crystal & space group & case & theory & IP [eV] \\
\hline
FeCF2 & C2/m & (401) surface, from the bulk band edges & ML-DFT-HSE06 & 6.86 \\
FeGa$_2$Al & Cmmm & (120) facet, from the bulk band edges & ML-DFT-r2SCAN & 4.64 \\
Ge$_4$SeO$_3$ & P-1 & (001) facet, from the bulk band edges & ML-r²SCAN+rVV10 & 4.98 \\
TlGaAgTe$_2$As & Cmc2$_1$ & (130) facet, from the bulk band edges & ML-DFT-HSE06 & 4.93 \\